Machine-learning estimates, not calculations

Task: estimate the ML-predicted DFT-HSE06 result for an interstitial copper atom next to an interstitial nickel atom (Cu_i–Ni_i) in monoclinic hafnium oxide (space group P2_1/c, No. 14).
Answer: binding energy for (Cu_i-Ni_i)^{2-} from Cu_i^{1-} + Ni_i^{1-} (> 0 is attractive) 0.54 eV

Q: What does ML-estimated DFT-HSE06 give for P on O's site next to Sc on Si's site in α-quartz SiO2 (space group P3221)?
A: The binding energy for (P_O-Sc_Si)^{2+} from P_O^{2+} + Sc_Si^{0} (> 0 is attractive) is 4.69 eV.

Task: estimate the ML-DFT-HSE06 result for a germanium dopant on an yttrium site next to a titanium dopant on an yttrium site (Ge_Y–Ti_Y) in cubic yttrium oxide.
Answer: binding energy for (Ge_Y-Ti_Y)^{0} from Ge_Y^{1-} + Ti_Y^{1+} (> 0 is attractive) 0.67 eV

Q: What does surrogate DFT-HSE06 give for an interstitial beryllium atom next to an interstitial lithium atom (Be_i–Li_i) in cubic boron nitride (space group F-43m, No. 216)?
A: The binding energy for EF = Ev + Eg/2 (> 0 is attractive) is -0.98 eV.

Task: estimate the estimated DFT-HSE06 result for an aluminum dopant on a zinc site next to an antimony dopant on a zinc site (Al_Zn–Sb_Zn) in wurtzite zinc oxide.
Answer: binding energy for p-type limit, EF = Ev (> 0 is attractive) -1.27 eV

Q: What does estimated DFT-HSE06 give for S on Ge's site next to interstitial O in zinc-blende SiGe (space group F-43m) (an ordered alloy)?
A: The binding energy for (S_Ge-O_i)^{0} from S_Ge^{0} + O_i^{0} (> 0 is attractive) is 0.71 eV.

Q: What does ML-predicted DFT-HSE06 give for tellurium at a substitutional site next to an interstitial hydrogen atom (Te_Ge–H_i) in diamond-cubic germanium?
A: The binding energy for (Te_Ge-H_i)^{1+} from Te_Ge^{2+} + H_i^{1-} (> 0 is attractive) is 1.3 eV.

Task: estimate the ML-predicted DFT-HSE06 result for a hafnium dopant on an aluminum site next to a manganese dopant on an aluminum site (Hf_Al–Mn_Al) in alpha-alumina.
Answer: binding energy for (Hf_Al-Mn_Al)^{0} from Hf_Al^{1+} + Mn_Al^{1-} (> 0 is attractive) 0.91 eV